{"formula": "Pd₅B₂/CdS(101̄0)", "xc": "ML-DFT (r2SCAN)", "interface energy per unit area [J/m2]": 0.8}
{"formula": "amorphous Sb30Ge50Se20", "xc": "ML-r²SCAN+rVV10", "remark": "a learned potential made the glass", "ΔE_f [eV atom⁻¹]": 0.1}
{"formula": "TiTaAlC", "sg": "P3̄m1", "xc": "ML-DFT (PBEsol)", "electrical resistivity at 300 K [micro-ohm cm]": 18}
{"formula": "Pt₃AsC₃₂S₁₆F₄₈", "sg": "P1̄", "xc": "ML-hybrid DFT (HSE06)", "predicted band-gap energy [eV]": 0.5}
{"formula": "ZrRh(331)", "sg": "Fd3̄m", "xc": "ML-DFT (r2SCAN)", "work function Φ [eV]": 3.7}
{"formula": "Lu₃Pd gate on a-Al₂O₃", "xc": "ML-DFT (r2SCAN)", "remark": "a learned potential made the glass; this method failed a lab check", "WF_eff [eV]": 3.4}
{"formula": "NaBa₃Ca₁₂Mn₁₆O₄₈", "sg": "Fm3̄", "xc": "ML-DFT (r2SCAN)", "ΔE_f [eV atom⁻¹]": -2.6}
{"formula": "Na(110) on CaMoO4(112) (scheelite structure)", "xc": "ML-r²SCAN+rVV10", "remark": "this method failed a lab check", "work of separation W_sep [J/m2]": 0.7}